Estimates for ideal, clean interfaces

formula; method; remark; W_sep [J/m^2]
antifluorite Na2O(111) on a monoclinic GeS2(001) substrate; ML-estimated r2SCAN+rVV10; -; 0.31
hexagonal TiSe(10-10) on a hexagonal WN(0001) substrate; ML-estimated r2SCAN+rVV10; -; 3.24
monoclinic Nb2Se3(10-1) on a cubic AlSb(110) substrate; ML-estimated r2SCAN+rVV10; this method failed a lab check: work of separation; 0.28
tetragonal TaMoN(001) on a cubic FeNi3(100) substrate; ML-estimated r2SCAN+rVV10; -; 2.88
rhombohedral Bi(0001) on a tetragonal ZnGeP2(110) substrate; ML-estimated r2SCAN+rVV10; this method failed a lab check: work of separation; 0.5
matlockite-type BaHBr(001) on a cubic PbSe(100) substrate; ML-estimated r2SCAN+rVV10; -; 0.41
tetragonal GeO2(110) on a trigonal MgI2(0001) substrate; ML-estimated r2SCAN+rVV10; -; 0.23
Cmcm LaRh(010) on Cmce Ga(111); ML-estimated r2SCAN+rVV10; -; 2.3
tetragonal BaHfN2(001) on a tetragonal AlInAs2(112) [zincblende (110)] substrate; ML-estimated r2SCAN+rVV10; -; 0.6
tetragonal TiAl(101) on an orthorhombic K2SO4(100) substrate; ML-estimated r2SCAN+rVV10; this method failed a lab check: work of separation; 0.71
cubic ZrMo2(111) on an orthorhombic Ag2GeO3(010) substrate; ML-estimated r2SCAN+rVV10; this method failed a lab check: work of separation; 4.34
tetragonal MoO2(100) on a hexagonal Sc5Si3(10-10) substrate; ML-estimated r2SCAN+rVV10; -; 3.26
Y2Si2O7(111)/NiAl(110) interface; ML-estimated r2SCAN+rVV10; this method failed a lab check: a work of adhesion's change between two substrates; 0.93
D019 Ti3Al(0001) on a cubic LiZn(111) substrate; ML-estimated r2SCAN+rVV10; -; 2.1
tetragonal WB(001) on a tetragonal MgH2(110) substrate; ML-estimated r2SCAN+rVV10; this method failed a lab check: work of separation; 1.87
high-temperature BaSiO3(001) on a tetragonal InPS4(100) substrate; ML-estimated r2SCAN+rVV10; -; 0.3
FeB-type TiB(101) on a cubic NbC(100) substrate; ML-estimated r2SCAN+rVV10; -; 3.51
orthorhombic PdGe(101) on a tetragonal SrAu2O4(112) substrate; ML-estimated r2SCAN+rVV10; this method failed a lab check: work of separation; 2.72
B1 CdO(100) on a rhombohedral RbHoO2(10-14) substrate; ML-estimated r2SCAN+rVV10; -; 0.97
rutile-structured TiO2(110)/Ti(0001) interface; ML-estimated r2SCAN+rVV10; this method failed a lab check: a work of adhesion's change between two substrates; 3.76
Ta(110) on MgTiO3(0001) (ilmenite structure); ML-estimated r2SCAN+rVV10; this method failed a lab check: a work of adhesion's change between two substrates; 1.85
trigonal Ag2F(10-10) on a rhombohedral AgInO2(01-12) substrate; ML-estimated r2SCAN+rVV10; this method failed a lab check: work of separation; 1.05
hexagonal close-packed Os(0001) on a monoclinic Bi2Se3O10(110) substrate; ML-estimated r2SCAN+rVV10; this method failed a lab check: work of separation; 1.3
Fm-3m TaC(100) on Cmcm FeAl6(111); ML-estimated r2SCAN+rVV10; -; 1.88
Mg-terminated KMgF3(001)/In(101) interface; ML-estimated r2SCAN+rVV10; this method failed a lab check: a work of adhesion's change between two substrates; 0.31
PuBr3-type DyCl3(001) on a cubic CdSe(110) substrate; ML-estimated r2SCAN+rVV10; -; 0.16
orthorhombic Ni2Si(100) on an orthorhombic Sr3As4(010) substrate; ML-estimated r2SCAN+rVV10; this method failed a lab check: work of separation; 1.73
tetragonal Hf2Ge(101) on a P-AuBr(001) substrate; ML-estimated r2SCAN+rVV10; this method failed a lab check: work of separation; 1.31
B1 KI(110) on an orthorhombic SrGd2O4(001) substrate; ML-estimated r2SCAN+rVV10; -; 0.41
cubic NdSe(100) on a tetragonal SmSF(001) substrate; ML-estimated r2SCAN+rVV10; this method failed a lab check: work of separation; 1.34
trigonal Ti3O(0001) on a fcc Cu(110) substrate; ML-estimated r2SCAN+rVV10; -; 4.1
hexagonal BN(0001) on a rhombohedral MnTiO3(0001) substrate; ML-estimated r2SCAN+rVV10; -; 0.47